Estimates for ideal, clean interfaces

We ran ML-estimated r²SCAN+rVV10 on Pb₃O₄(110) covered by Ba₂PCl(101̄4) and found that its work of separation (WoS) is 0.85 J/m2.
When Ba₃W₂O₉(011̄2) covered by ZrSe₂(0001) is calculated with ML-estimated r²SCAN+rVV10, the work of separation (WoS) is 0.27 J/m2.
When I-42d AgGaS2(101) on P4mm BaTiO3(110) is calculated with ML-estimated r²SCAN+rVV10, the work of separation (WoS) is 0.9 J/m2.
We ran ML-estimated r²SCAN+rVV10 on SrO(100) covered by Mg₃NF₃(100) and found that its work of separation (WoS) is 0.67 J/m2.
We ran ML-estimated r²SCAN+rVV10 on rock salt-structured SrO(001) with an AgMg(110) overlayer (remark: this method failed a lab check: a work of adhesion's change between two substrates) and found that its interfacial cleavage energy is 0.7 J/m2.
We ran ML-estimated r²SCAN+rVV10 on KZnF₃(110) covered by MgPd(111) (remark: this method failed a lab check: work of separation) and found that its work of separation (WoS) is 1.1 J/m2.
We ran ML-estimated r²SCAN+rVV10 on Cu₃Al(100) covered by LaMg₂(111) and found that its work of separation (WoS) is 2.4 J/m2.
When LaCuOS(101) covered by AgCl(100) is calculated with ML-estimated r²SCAN+rVV10, the work of separation (WoS) is 0.93 J/m2.
When SmRh(110) covered by NbSe₂(0001) is calculated with ML-estimated r²SCAN+rVV10, the work of separation (WoS) is 1.87 J/m2.
We ran ML-estimated r²SCAN+rVV10 on I4/mcm CuAl2(211) on Fd-3m LiZn(100) and found that its work of separation (WoS) is 2.02 J/m2.
We ran ML-estimated r²SCAN+rVV10 on TbMg(100) covered by PtIn₂(111) and found that its work of separation (WoS) is 2.57 J/m2.
When rhombohedral trifluoride-structured AlF₃(011̄2) with a CoAl(110) overlayer is calculated with ML-estimated r²SCAN+rVV10 (remark: this method failed a lab check: a work of adhesion's change between two substrates), the interfacial cleavage energy is 0.45 J/m2.